Surrogate-model predictions

Calculations on a La_Al substitution paired with interstitial copper in α-Al2O3 with surrogate HSE06 (remark: shallow levels aren't counted) yield a ε(+3/+2) above the valence band maximum of 0.93 eV.
Calculations on Ti in place of one La atom beside Si substituting for La in hexagonal La2O3 with estimated HSE06 (remark: shallow levels aren't counted) yield a ε(+2/+1) above the valence band maximum of 3.89 eV.
Calculations on Te at a site normally held by Si immediately neighbouring an extra H atom between lattice sites in 3C-SiC (space group F-43m) with ML-predicted HSE06 (remark: shallow levels aren't counted) yield a +3/+1 ionization level above the VBM of 0.67 eV.
With estimated HSE06, we obtain for O at a site normally held by N in the first coordination shell of a single C interstitial in wurtzite GaN (space group P63mc) (remark: shallow levels aren't counted) a +2/+1 ionization level above the VBM of 1 eV.
With ML-HSE06, we obtain for Sb on the B sublattice adjacent to the B monovacancy in h-BN (remark: shallow levels aren't counted) a transition level above valence band (-1/-2) of 4.56 eV.
Calculations on a complex of Zn on the Al site and interstitial Cr in wurtzite AlN with surrogate HSE06 (remark: shallow levels aren't counted) yield an energy of the +2/+1 transition above the valence band top of 0.94 eV.
Calculations on a single Zr vacancy and Y on the Zr sublattice side by side in monoclinic ZrO2 (space group P21/c) with ML-predicted HSE06 (remark: shallow levels aren't counted) yield a thermodynamic charge transition level (-1/-3) from the valence band of 2.14 eV.
With estimated HSE06, we obtain for Ag on Si's site next to interstitial Li in silicon (remark: shallow levels aren't counted) a -1/-2 level, VBM-referenced of 1.12 eV.
Calculations on the Ca_Ga-Cr_i complex in β-Ga2O3 with estimated HSE06 (remark: shallow levels aren't counted) yield a transition level above valence band (+1/0) of 3.24 eV.
With ML-HSE06, we obtain for the C_Ga substitutional defect adjacent to Te occupying one As site in zinc-blende GaAs (remark: shallow levels aren't counted) a thermodynamic charge transition level (+2/0) from the valence band of 0.64 eV.
Calculations on substitutional tellurium on the oxygen sublattice paired with a C_i interstitial in HfZrO4 (space group Pc) (an ordered alloy) with ML-predicted HSE06 (remark: shallow levels aren't counted) yield an energy of the 0/-2 transition above the valence band top of 3.75 eV.
Calculations on a nearest-neighbor pair of a Be interstitial and Si replacing a Hf atom in monoclinic HfO2 with ML-predicted HSE06 (remark: shallow levels aren't counted) yield a +2/0 level, VBM-referenced of 3.92 eV.
With ML-predicted HSE06, we obtain for S on the O site paired with a Cr interstitial in wurtzite BeO (remark: shallow levels aren't counted) a +3/+2 level, VBM-referenced of 1.84 eV.
Calculations on Al occupying one Si site as a nearest neighbour of the Si vacancy in low quartz (SiO2) with ML-HSE06 (remark: shallow levels aren't counted) yield a transition level above valence band (-4/-5) of 6.27 eV.
With estimated HSE06, we obtain for interstitial iron beside copper in place of one zinc atom in wurtzite ZnO (remark: shallow levels aren't counted) a +2/+1 thermodynamic level (from VBM) of 1.07 eV.
Calculations on the Mg_La-Zr_La complex in rhombohedral LaAlO3 (space group R-3c) with ML-HSE06 (remark: shallow levels aren't counted) yield a transition level above valence band (+1/0) of 0.34 eV.
Calculations on P on Si's site next to Zr on Si's site in beta-Si3N4 (space group P63/m) with ML-estimated HSE06 (remark: shallow levels aren't counted) yield a +1/-1 ionization level above the VBM of 3.65 eV.
Calculations on Ca on Zr's site next to Zr on O's site in zircon-type ZrSiO4 with ML-HSE06 (remark: shallow levels aren't counted) yield a thermodynamic charge transition level (+4/+2) from the valence band of 1.89 eV.
With ML-HSE06, we obtain for tungsten at an indium site beside a titanium atom occupying an indium site in bixbyite In2O3 (remark: shallow levels aren't counted) an energy of the +4/+3 transition above the valence band top of 2.37 eV.
Calculations on As on the Zn site next to a Ga_Zn substitution in crystalline InGaZnO4, with Ga and Zn ordered in rows with ML-HSE06 (remark: shallow levels aren't counted) yield a thermodynamic charge transition level (+3/+2) from the valence band of 1.37 eV.
Calculations on the Y_B-Co_i complex in cubic BAs with ML-predicted HSE06 (remark: shallow levels aren't counted) yield a position of the +1/0 level above the VBM of 1.58 eV.
Calculations on the nearest-neighbour pair of the Be_Si substitutional defect and In substituting for Si in hafnon, HfSiO4 with estimated HSE06 (remark: shallow levels aren't counted) yield a +2/+1 charge-state transition energy above the VBM of 0.06 eV.
With surrogate HSE06, we obtain for Ga on the Cd site paired with a N interstitial in zinc-blende CdTe (remark: shallow levels aren't counted) a +1/0 thermodynamic level (from VBM) of 0.23 eV.
Calculations on a Ta_Ge substitution next to a chromium atom at an interstitial site in rutile GeO2 with ML-HSE06 (remark: shallow levels aren't counted) yield a ε(+2/+1) − E_V of 2.71 eV.
Calculations on Bi on C's site next to Pt on C's site in diamond (C) with ML-predicted HSE06 (remark: shallow levels aren't counted) yield a ε(+2/+1) above the valence band maximum of 0.03 eV.
With ML-HSE06, we obtain for substitutional Au on the Ge sublattice next to substitutional C on the Ge sublattice in germanium (remark: shallow levels aren't counted) a 0/-1 level relative to the VBM of 0.19 eV.
With estimated HSE06, we obtain for hafnium on the yttrium site paired with selenium at an oxygen site in cubic Y2O3 (space group Ia-3) (remark: shallow levels aren't counted) a (0/-1) level measured from the valence band maximum of 5.25 eV.
With surrogate HSE06, we obtain for the Ta_Ga-Na_i complex in CuAu-I ordered InGaAs2 (space group P-4m2) (an ordered alloy) (remark: shallow levels aren't counted) a +3/+2 level relative to the VBM of 0.09 eV.
Calculations on a Cl atom occupying an O site paired with a H interstitial in cubic Sc2O3 (space group Ia-3) with surrogate HSE06 (remark: shallow levels aren't counted) yield a ε(+2/0) above the valence band maximum of 3.55 eV.